BaSr4CdSb4 [P-1]
functional: ML-r²SCAN+rVV10 shifted to the HSE06 gap
refractive index at 589 nm: 3.94